Estimates, from a fitted model

For each compound: ML-estimated Young's modulus [gigapascals]; ML-estimated formation enthalpy [eV/atom]; ML-estimated average atomic volume [Å³]
Nb$_{8}$W: 104, -0.03, 17.8
BaFe$_{3}$N: 124, -0.27, 15.5
cubic ErSbN (#216): 86, -1.09, 20
Ba0.92Ni4Sb7.2Sn4.8: 112, -0.31, 23
LaZrV: 54, 0.02, 24
CrRh$_{4}$: 346, -0.07, 13.6
Nb2SnB: 233, -0.49, 15.9
Ti$_{0.67}$W$_{0.33}$C: 522, -0.75, 10.3
Cs2Ga6Si3Te14: 30.0, -0.51, 34
Ba$_{0.42}$Fe$_{4}$Sb$_{2.77}$Ge$_{9.23}$: 139, -0.14, 17.8
Fe$_{0.65}$Co$_{1.35}$B: 296, -0.29, 9.0
Tl$_{6}$ReTe$_{2}$S$_{7}$: 24.6, -0.29, 28
Ti1.8Ni2Sn1.2: 167, -0.50, 15.2
antiperovskite GaCo$_{3}$N: 241, -0.25, 10.4
CuSi$_{3}$: 143, -0.01, 17.2
Ti$_{5}$In$_{11}$: 120, -0.23, 21